Estimates, from a fitted model

For each compound: ML-estimated formation energy [eV per atom]; ML-estimated highest phonon frequency ω_max [cm⁻¹]
intermetallic LuNi₃ -0.41 272
BiClSe -0.67 227
Na2FeSiSe4 -0.87 433
terbium selenide (TbSe₂) -1.75 209
silver gold samarium selenide (AgAu₀.₂Sm₀.₈Se₂) -1.16 198
AsEuO₃ -2.52 691
intermetallic HoMn -0.07 179
hafnium bromide (HfBr₄) -1.58 260